Estimated by a model fitted to DFT

According to surrogate HSE06 hybrid DFT, the (Sn_{Al}–H_{i}) defect complex in sapphire (alumina) has a binding energy of the complex (positive means attraction) for Fermi level in the middle of the gap of -0.33 eV.
According to ML-HSE06 hybrid DFT, the (Li_{Hf}–W_{Hf}) defect complex in baddeleyite-type hafnium oxide has a binding energy of the complex (positive means attraction) for Li_{Hf}^{3-} + W_{Hf}^{+} → (Li_{Hf}-W_{Hf})^{2-} of 0.99 eV.
At the ML-predicted HSE06 hybrid DFT level, the (N_{Si}–Na_{i}) defect complex in 4H-silicon carbide shows a binding energy of the complex (positive means attraction) for Fermi level in the middle of the gap of 0.3 eV.
According to ML-estimated HSE06 hybrid DFT, the (Lu_{Al}–Y_{Al}) defect complex in aluminum nitride has a binding energy of the complex (positive means attraction) for neutral defects of -0.11 eV.